monoclinic Sr7NbZn20Pd12 (C2/c, no. 15) by ML-DFT-r2SCAN -> plasma frequency 2.79 eV
tetragonal Ca2NiTa3Si4 (P-4m2, no. 115) by ML-DFT-r2SCAN -> plasma frequency 2.85 eV
monoclinic Y6C3Te2 (C2/m, no. 12) by ML-DFT-r2SCAN -> plasma frequency 1.99 eV
orthorhombic Ta7Ti4GeAu2C2 (Fmm2, no. 42) by ML-DFT-r2SCAN -> plasma frequency 2.37 eV
triclinic Ti12Tc3PdO4 (P-1, no. 2) by ML-r2SCAN, from the Fermi surface -> mean plasma frequency 2.07 eV
orthorhombic TiFeH (Pmma, no. 51) by ML-DFT-r2SCAN -> plasma frequency 3.83 eV
rhombohedral RbCd4As2P (R-3m, no. 166) by ML-r2SCAN+rVV10 -> plasma frequency 0.57 eV
cubic MnAl8CoNi4 (F-43m, no. 216) by ML-DFT-r2SCAN -> plasma frequency 3.90 eV